Estimates, from a fitted model

# ML-estimated band gap [eV]; ML-estimated Debye temperature Θ_D [kelvin]
Fe1.96Eu0.04BP3O12 is 3.41 530
CsInW2O8 is 4.62 230
CsSmSiSe4 is 2.66 170
Zr0.8Tc0.2O2 is 2.42 530
SiSbO3 is 4.15 340
GaN0.99Se0.01 is 3.21 630
LiRbCu5Ga2Se7 is 1.77 230
Cu0.99La0.01O is 1.32 350
KCu2.55Ag0.45TiTe4 [P-43m] is 1.24 160
CsDy2Ag2.4Cu0.6Te5 is 1.18 160
Sm0.9Ho0.1VO4 is 3.63 410
SbBrO is 2.99 170
Gd1.6Y0.4SeO2 is 3.46 330
ZnGeAs0.03P1.97 is 1.99 430
GaAl2BiS6 is 2.22 260
Zn0.62Cd2.38P2 is 0.82 240